Rough figures, taken from calculations and perturbed at random

Calculations on a vacancy of Mo next to interstitial H in 2H-MoS2 [P63/mmc] with approximate HSE06 yield a binding energy Eb for v_{Mo}^{-2} + H_{i}^{0} ⇌ (v_{Mo}-H_{i})^{-2} (positive = bound) of 2.15 eV.
With approximate HSE06, we obtain for interstitial H next to interstitial N in monoclinic HfO2 [P21/c] (remark: H_i–N_i can rearrange into a lower defect; N_i can rearrange into a lower defect) a binding energy Eb for H_{i}^{+1} + N_{i}^{+3} ⇌ (H_{i}-N_{i})^{+4} (positive = bound) of -0.38 eV.